B2PTe5 (I4/mmm, no. 139); ML-r2SCAN+rVV10; ΔE_f 0.26 eV per atom
Fe4CaP7O26 (P2/c, no. 13); ML-r2SCAN+U; ΔE_f -2.23 eV per atom